Properties predicted by machine learning for known or invented materials (not simulated directly)

[ML-r2SCAN meta-GGA] tetragonal La32YbGe7Bi16 in I-4, tetragonal, (103) surface plane: surface formation energy = 0.83 J m-2
[ML-r2SCAN meta-GGA] orthorhombic La5AsS4 in Immm, orthorhombic, (001) surface plane: surface formation energy = 0.77 J m-2
[ML-r2SCAN meta-GGA] orthorhombic Cd8Sc12O27 in Amm2, orthorhombic, (001) surface plane: surface formation energy = 1.03 J m-2
[ML-r2SCAN meta-GGA] hexagonal PbTi9Si2C6 in P6_3/mmc, hexagonal, (0001) surface plane: surface formation energy = 1.63 J m-2